Estimated by a model fitted to DFT

With ML-predicted r²SCAN+rVV10, we obtain for tetragonal Zr3Ge(100) on top of chalcopyrite CaGeN2(001) (remark: this method failed a lab check: work of separation) a work of interfacial separation of 3.48 J/m2.